Estimated by a model fitted to DFT

| formula | theory | remark | work of separation [J/m²] |
|---|---|---|---|
| Fd-3m LaMg2(111) on Pnma Pt2Ge3(100) | surrogate r2SCAN+rVV10 | - | 3.03 |
| Nb(110) on SiO2(101) (α-cristobalite structure) | surrogate r2SCAN+rVV10 | this method failed a lab check: a work of adhesion's change between two substrates | 0.7 |
| Pnma Sr3GeO(010) on R-3m B(01-12) | surrogate r2SCAN+rVV10 | - | 2.36 |
| P6$_{3}$/mmc YCuO$_{2}$(10$\bar{1}$0) with a Pm$\bar{3}$m PdCu$_{3}$(100) overlayer | surrogate r2SCAN+rVV10 | this method failed a lab check: work of separation | 1.39 |
| F$\bar{4}$3m ZnSe(110) with a Pm$\bar{3}$m FeNi$_{3}$(110) overlayer | surrogate r2SCAN+rVV10 | this method failed a lab check: work of separation | 1.61 |
| Fm$\bar{3}$m CaO(100) with a P6$_{3}$/mmc InGaO$_{3}$(0001) overlayer | surrogate r2SCAN+rVV10 | - | 1.08 |
| F$\bar{4}$3m GaAs(111)B with a Fm$\bar{3}$m Au(111) overlayer | surrogate r2SCAN+rVV10 | this method failed a lab check: work of separation | 1.79 |
| Fm$\bar{3}$m Co$_{2}$MnSi(111) with a Pm$\bar{3}$m TbZn(110) overlayer | surrogate r2SCAN+rVV10 | - | 3.71 |
| Sn(100)/fluorite-structured CdF$_{2}$(110) stack | surrogate r2SCAN+rVV10 | this method failed a lab check: a work of adhesion's change between two substrates | 0.7 |
| P4/mmm TaRu(111) with an Im$\bar{3}$m Li(110) overlayer | surrogate r2SCAN+rVV10 | - | 2.83 |
| I4$_{1}$/amd Sn(100) with a P6$_{3}$/mmc Ti$_{3}$Al(0001) overlayer | surrogate r2SCAN+rVV10 | - | 2.75 |
| P63/mmc Ti2InN(0001) on R-3c Al2O3(11-23) | surrogate r2SCAN+rVV10 | this method failed a lab check: work of separation | 2.51 |
| P-62m TaN(10-10) on Pm-3m Ba3SnO(111) | surrogate r2SCAN+rVV10 | - | 2.29 |
| P6422 TaSi2(10-10) on P63/mmc Ta4AlC3(0001) | surrogate r2SCAN+rVV10 | - | 4.08 |
| Pa$\bar{3}$ PtAs$_{2}$(110) with an I$\bar{4}$2d AgGaS$_{2}$(101) overlayer | surrogate r2SCAN+rVV10 | - | 1 |
| Pm-3m LaSn3(100) on I4/m Ta4N5(001) | surrogate r2SCAN+rVV10 | - | 2.02 |
| P6$_{3}$/mmc Re(10$\bar{1}$1) with a P6/mmm BaAg$_{5}$(11$\bar{2}$1) overlayer | surrogate r2SCAN+rVV10 | - | 2.74 |
| Fm$\bar{3}$m ScSe(100) with a Fd$\bar{3}$m SrPd$_{2}$(110) overlayer | surrogate r2SCAN+rVV10 | - | 1.73 |
| P6$_{3}$/mmc Ti$_{2}$AlN(0001) with an I4/mcm CuAl$_{2}$(101) overlayer | surrogate r2SCAN+rVV10 | - | 3.93 |
| Pnma YCuS$_{2}$(001) with a P$\bar{3}$m1 Nd$_{2}$O$_{3}$(01$\bar{1}$1) overlayer | surrogate r2SCAN+rVV10 | - | 0.85 |
| Fm$\bar{3}$m LaS(100) with a Pa$\bar{3}$ CuS$_{2}$(110) overlayer | surrogate r2SCAN+rVV10 | - | 2.55 |
| P$\bar{3}$m1 Co$_{2}$AlSi$_{2}$(01$\bar{1}$1) with a P$\bar{6}$m2 MoC(10$\bar{1}$1) overlayer | surrogate r2SCAN+rVV10 | - | 3.66 |
| Fm-3m Ag(111) on Fm-3m Ar(110) | surrogate r2SCAN+rVV10 | this method failed a lab check: work of separation | 0.17 |
| Pmc2$_{1}$ AlInN$_{2}$(010) [wurtzite (10-10)] with a Fm$\bar{3}$m Pt(111) overlayer | surrogate r2SCAN+rVV10 | this method failed a lab check: work of separation | 2.69 |